ML estimates for possibly hypothetical materials (not simulated directly):

We ran ML-r2SCAN+rVV10 on CuPd(110) on RuO2(110) (rutile structure) (remark: this method failed a lab check) and found that its work of separation is 1.89 J/m².
We ran ML-r2SCAN with HSE06 band edges on AlN(0001̄) with an ErZn₁₂ overlayer (remark: this method failed a lab check; 4f levels left out) and found that its electron barrier is 3.12 eV.
When Si(111) with a Pd₂Ge overlayer is calculated with ML-r²SCAN, the interface energy is 0.30 J/m².
We ran ML-r2SCAN+rVV10 on Ac₅Sc₃Sb₈ (actinium scandium antimonide) (Pmmm, orthorhombic) and found that its shear modulus is 32.6 GPa.